{"formula": "Rb2Ga3", "sg": "I4/mmm", "case": "(001) surface, from the bulk band edges", "xc": "ML-r2SCAN", "ionization potential [eV]": 1.86}
{"formula": "As in an hcp Co matrix (T = 900 K)", "xc": "ML-r2SCAN", "GB segregation free energy [eV]": -0.48}
{"formula": "P42/mnm ZnF2(100) on C2/m Lu2Si2O7(110)", "xc": "ML-r2SCAN+rVV10", "remark": "this method failed a lab check", "work of interfacial separation [J/m2]": 1.30}
{"formula": "In0.625Al0.375P/In0.25Ga0.75As0.1875Sb0.8125 on GaSb(001)", "xc": "ML-HSE06 with spin–orbit coupling", "remark": "this method failed a lab check", "band offset CBM(second layer) − CBM(first layer) [eV]": -0.20}
{"formula": "a-W–Ta (59 at.% W and 41 at.% Ta)", "xc": "ML-r2SCAN", "remark": "a learned potential made the glass", "energy of formation [eV atom⁻¹]": 0.28}
{"formula": "Ba2P6O11", "sg": "P1", "xc": "ML-r2SCAN", "optical permittivity ε_opt": 3.05}
{"formula": "ordered Ba1.5Sr1.5Zr0.5Ti0.5Fe2O8", "sg": "Pm", "xc": "ML-r2SCAN+U", "ΔEf [eV atom⁻¹]": -2.82}
{"formula": "Ba6AuAs2", "sg": "C2/m", "xc": "ML-r2SCAN+rVV10", "bulk elastic modulus [GPa]": 12.7}
{"formula": "BeLa2O4", "sg": "Fd-3m", "case": "Mg on La's site", "xc": "ML-HSE06", "remark": "further charges may be stable", "(0/-1) thermodynamic transition level above the valence band edge [eV]": 0.65}
{"formula": "crystalline Ta3MoC4/a-Al2O3 gate stack, interfacial oxygen 2 nm⁻²", "xc": "ML-r2SCAN", "remark": "a learned potential made the glass", "unrelaxed Wad [J/m2]": 2.80}
{"formula": "MgTi2O4", "sg": "I4_1/a", "case": "neutral Mg monovacancy (V_Mg), Mg-rich conditions", "xc": "ML-r2SCAN+U", "formation energy E_f [eV]": 3.34}
{"formula": "La2Zr2O7", "sg": "Fd-3m", "xc": "ML-r2SCAN, quasi-harmonic to first order", "r²SCAN orientation-averaged coefficient of linear thermal expansion at 300 K [ppm/°C]": 9.7}